These calculated values have been blurred a little, so none is exact

## Au (Fm-3m), Re migration by the vacancy mechanism, fcc, on Au's site, paired with a vacancy of Au
approximate DFT-r2SCAN results
3D migration barrier: 1.19 eV

## CdTe (F-43m), S migration by the interstitial mechanism, zinc-blende, charge 0
approximate DFT-r2SCAN results
remark: The final single points moved r2SCAN's barrier by +0.14 eV, so it depends on the k-points, or on which electronic state a run finds
3D migration barrier: 0.51 eV

## monoclinic zirconium dioxide (#14), Pdᵢ diffusion, +2 charge state
approximate DFT-r2SCAN results
2D migration barrier in the (1 0 0) plane: 3.56 eV

## rhombohedral yttrium oxyfluoride (#166), Siᵢ diffusion, +4 charge state
approximate DFT-r2SCAN results
remark: In r2SCAN a form with the displaced host atom further from the guest, or the host further rearranged, lies up to 0.3 eV below the lowest compact form; In r2SCAN the search met a form with two or more host atoms on other elements' sites, 2.6 eV under the path's top; The r2SCAN search in 96 sites also met a path whose top is at only about 1.6 eV; The lowest form's or the saddle's largest moves, in the smaller cell and then in HSE06, add up to over 0.8 Å, so HSE06's value is less sure
2D migration barrier in the (0 0 1) plane: 1.98 eV

## rock-salt titanium monocarbide (#225), Hᵢ diffusion
approximate DFT-r2SCAN results
3D migration barrier: 0.9 eV

## rutile stannic oxide (#136), Hᵢ diffusion, +1 charge state
approximate DFT-r2SCAN results
migration barrier height along [0 0 1]: 1.06 eV

## β-gallium(III) oxide (#12), Bᵢ diffusion, +3 charge state
approximate DFT-HSE06 results
migration barrier height along [0 1 0]: 1.64 eV

## ZrN (Fm-3m), Cr migration by the vacancy mechanism, rock-salt, on Zr's site, paired with a vacancy of Zr
approximate DFT-r2SCAN results
remark: The lowest form has the vacancy as far from the guest as the definition allows, so they may repel, and be kept together only by the definition
3D migration barrier: 3.24 eV

## Si (Fd-3m), Bi migration by the vacancy mechanism, diamond-cubic, on Si's site, paired with a vacancy of Si, charge -1, unpaired electrons: 2
approximate DFT-HSE06 results
remark: If the spin changes on the way, to 0 unpaired electrons, the barrier in r2SCAN could be as low as 1.65 eV; If the spin changes on the way, to 0 unpaired electrons, the barrier in HSE06 could be as low as 1.52 eV
3D migration barrier: 2.23 eV

## fcc rhodium metal (#225), diffusion of rhodium-site gallium via rhodium vacancies
approximate DFT-r2SCAN results
3D migration barrier: 1.43 eV

## BeO (P63mc), C migration by the vacancy mechanism, wurtzite, on O's site, paired with a vacancy of O, charge -2
approximate DFT-r2SCAN results
remark: At the highest saddle the closed shell isn't the lowest electronic state
2D migration barrier in the (0 0 1) plane: 5.34 eV

## zinc-blende boron arsenide (#216), Niᵢ diffusion, neutral
approximate DFT-r2SCAN results
3D migration barrier: 1.02 eV

## zircon-type hafnium orthosilicate (#141), Coᵢ diffusion, neutral, unpaired electrons: 1
approximate DFT-HSE06 results
migration barrier height along [0 0 1]: 0.38 eV

## α-quartz germania (#152), Siᵢ diffusion, +4 charge state
approximate DFT-r2SCAN results
remark: The lowest form's or the saddle's largest moves, in the smaller cell and then in HSE06, add up to over 0.8 Å, so HSE06's value is less sure
migration barrier height along [0 0 1]: 1.12 eV

## tetragonal stannous oxide (#129), Ruᵢ diffusion, +1 charge state, unpaired electrons: 1
approximate DFT-r2SCAN results
remark: The search reached its limit of time before it had tried every likely hop, so a lower path is likelier than usual
2D migration barrier in the (0 0 1) plane: 0.72 eV

## rock-salt tantalum monocarbide (#225), Oᵢ diffusion
approximate DFT-r2SCAN results
3D migration barrier: 0.49 eV

## hexagonal boron nitride (#194), Laᵢ diffusion, +3 charge state
approximate DFT-r2SCAN results
2D migration barrier in the (0 0 1) plane: 0.07 eV

## diamond-cubic germanium (#227), Naᵢ diffusion, +1 charge state
approximate DFT-r2SCAN results
3D migration barrier: 1.61 eV

## 4H-silicon carbide (#186), Geᵢ diffusion, neutral
approximate DFT-r2SCAN results
2D migration barrier in the (0 0 1) plane: 2.41 eV